These calculated values have been blurred a little, so none is exact

approximate HSE06 gives a complex of a Zr vacancy and interstitial H in monoclinic ZrO2 (remark: the host may rearrange around v_Zr–H_i(+1); the host may rearrange around v_Zr(0); v_Zr can rearrange into a lower defect) a binding energy (Fermi level at the host's own trapped hole's level) of 0.65 eV.
approximate HSE06 predicts that Fe replacing a Ga atom next to Zn at a Ga site in monoclinic Ga2O3 has a binding energy (positive if they attract) (Fe_Ga(0) + Zn_Ga(0) → Fe_Ga–Zn_Ga(0)) of 0.29 eV.
approximate HSE06 predicts that a hydrogen atom at an interstitial site beside substitutional sulfur on the oxygen sublattice in quartz (SiO2) (space group P3221) has an energy gain upon S_O(0) + H_i(+1) → S_O–H_i(+1) of 0.33 eV.
approximate HSE06 gives the C_O-Sr_Hf pair in Hf0.5Zr0.5O2 in hafnia's polar orthorhombic form, with Hf and Zr in alternate (001) planes a binding energy with pair and constituents neutral of 5.46 eV.
approximate HSE06 predicts that Nb at a Hf site paired with Sc replacing a Hf atom in monoclinic HfO2 has a binding energy of the complex formed via Nb_Hf(-1) + Sc_Hf(-1) → Nb_Hf–Sc_Hf(-2) of -0.03 eV.
approximate HSE06 predicts that the 1NN complex of Nb occupying one Sn site with substitutional Zn on the Sn site in rutile SnO2 has a complex binding energy for total charge -1 of 1.25 eV.
approximate HSE06 predicts that Zr on La's site next to interstitial O in hexagonal La2O3 (space group P-3m1) has a binding energy (positive if they attract) (Zr_La(+1) + O_i(-2) → Zr_La–O_i(-1)) of 0.67 eV.
approximate HSE06 gives substitutional Au on the Si sublattice paired with a F interstitial in diamond cubic Si (space group Fd-3m) a binding energy (positive if they attract) (Au_Si(-1) + F_i(+1) → Au_Si–F_i(0)) of 1.02 eV.
approximate HSE06 gives Sc on Ga's site next to interstitial N in wurtzite GaN (space group P63mc) a binding energy for Sc_Ga(0) + N_i(-1) → Sc_Ga–N_i(-1) of 1.06 eV.
approximate HSE06 gives P on Si's site next to interstitial H in zircon, ZrSiO4 a fixed-charge binding energy for P_Si(+1) + H_i(+1) → P_Si–H_i(+2) of -0.66 eV.
approximate HSE06 gives substitutional Zr on the Al site as a nearest neighbour of Y at a site normally held by Al in wurtzite AlN (space group P63mc) an energy released by the reaction Y_Al(0) + Zr_Al(+1) → Y_Al–Zr_Al(+1) of -0.38 eV.
approximate HSE06 gives N substituting for C and the C monovacancy side by side in 4H-SiC (space group P63mc) a charge-conserving binding energy for N_C(+1) + v_C(-1) → N_C–v_C(0) of 0.9 eV.